A fitted model's guesses

In3AsSe3 (space group Cm), at 300 K by ML-r2SCAN+rVV10 → isotopically pure lattice thermal conductivity 2.38 W/(m K)